Properties predicted by machine learning for possibly hypothetical materials (not calculations)

ZnIn2Te4 [I-4], Zn interstitial migration, ion charge: 2, path: the easiest
functional: ML-r2SCAN+rVV10 on a learned potential's paths
migration barrier: 0.92 eV

NdYMg10Cd2Ga2 [I4/mcm]
functional: ML-DFT-r2SCAN
energy of formation: -0.22 eV per atom

BaAlGaBiBO7 [P21/c]
functional: ML-DFT-r2SCAN
static permittivity: 14.1

Y6Zn8Ni3Pd [P21/m]
functional: ML-r2SCAN, quasi-harmonic to first order
mean linear thermal expansion at 300 K by r2SCAN: 14.5 10⁻⁶/K

Ac10Ga6Co3Cu4Ni [P4/mmm]
functional: ML-DFT-r2SCAN
bulk modulus: 51.9 GPa

a-SiZrON (32.4 at.% Si, 5.7 at.% Zr, 33.4 at.% O and 28.5 at.% N)
functional: ML-r2SCAN with HSE06's shift
remark: a learned potential made the glass; this method failed a lab check
predicted Tauc gap: 3.84 eV

K2Li2NpSe4 [C2/m], (111)-oriented surface
functional: ML-DFT-r2SCAN
ionization potential: 4.26 eV

In0.0625Al0.9375As/InAs interface, pseudomorphic on GaSb(001)
functional: ML-HSE06+SOC
remark: this method failed a lab check
electron barrier from the first layer into the second: -0.84 eV

Ca4Nb2O9 [P63/m], Nb on Ca's site
functional: ML-DFT-HSE06
remark: further charges may be stable
transition level above valence band (+1/0): 4.31 eV

Sr5As3O13 [P63/m]
functional: ML-r2SCAN and HSE06
electronic permittivity: 2.85

Ca3Pd2Ru9 [I-4m2]
functional: ML-DFT-r2SCAN
energy of formation: 0.02 eV per atom

Zn2MnGeS4 [Pmn21]
functional: ML-r2SCAN and PBEsol+U
static permittivity: 10.5

Ba2LuUO6 [Fm-3m]
functional: ML-r2SCAN+U
shear modulus: 71 GPa

Ba8ScIn3Pd10Pt [Cm]
functional: ML-DFT-r2SCAN
bulk modulus: 45.1 GPa

Sc3AgSnSe7 [P63]
functional: ML-r2SCAN and r2SCAN+rVV10
static permittivity: 16.9

Pt2ZnP7O24 [R3m], (01-18) surface
functional: ML-r2SCAN+rVV10
surface energy: 0.87 J/m²

Hf17Ag17Te18O18 [C2/m]
functional: ML-HSE06 with spin-orbit coupling
predicted band gap: 0.00 eV

Na2TlInCl6 [R3]
functional: ML-r2SCAN+rVV10
mean electron mass: 1.32 electron masses

MoS3 [P21/c], (110)-oriented surface, from the bulk band edges
functional: ML-DFT-HSE06
ionization potential: 5.40 eV

Na2Ca(SeO4)2·2H2O [P-1]
functional: ML-r2SCAN+U
predicted band gap: 4.72 eV

Cr3C2 [P-3m1], (10-11)-oriented surface
functional: ML-DFT-r2SCAN
work function: 4.11 eV

MnSF [Cmce]
functional: ML-DFT-r2SCAN
bulk modulus: 65 GPa

Mg2SnSiP4 [I-4]
functional: ML-r2SCAN+rVV10
remark: without LO-TO splitting
top optical phonon: 453 cm⁻¹

Zn0.1875Cd0.8125S/In0.1875Ga0.8125As0.1875Sb0.8125 interface, pseudomorphic on InP(001)
functional: ML-HSE06+SOC
remark: this method failed a lab check
hole barrier from the first layer into the second: -2.04 eV

Mo3Pd2Cu [P4/mmm]
functional: ML-DFT-r2SCAN
plasma frequency: 5.65 eV

NaHfO(PO4) [C222]
functional: ML-DFT-HSE06
predicted band gap: 6.53 eV

Ta16Ti3Cu4Rh [P63/mmc]
functional: ML-PBEsol+SOC
resistivity at 300 K: 135 μΩ cm

Li8PbO6 [R-3], F on the O site (F_{O})
functional: ML-r2SCAN with HSE06 band edges
remark: further charges may be stable
transition level above valence band (+1/0): 3.28 eV

MoP (10-10) [P-6m2] on a SrCuAs (10-10) [P63/mmc] substrate
functional: ML-r2SCAN+rVV10
remark: this method failed a lab check
work of separation: 1.33 J/m²

NaO (10-10) [P-62m] grown on SrS (100) [Fm-3m]
functional: ML-r2SCAN+rVV10 with HSE06 band edges
valence offset (film less substrate): -0.54 eV

AuInRu4Se8 [F-43m]
functional: ML-r2SCAN+U
remark: without LO-TO splitting
top optical phonon: 276 cm⁻¹

Hf5Te4 (100) [I4/m] on a KErSe2 (10-14) [R-3m] substrate
functional: ML-r2SCAN+rVV10
remark: this method failed a lab check
work of separation: 0.38 J/m²